ML estimates for real and hypothetical materials:

With ML-HSE, we obtain for monoclinic gadolinium hafnium oxide (Gd<sub>2</sub>HfO<sub>5</sub>) (C2/c) a high-frequency relative permittivity of 3.94.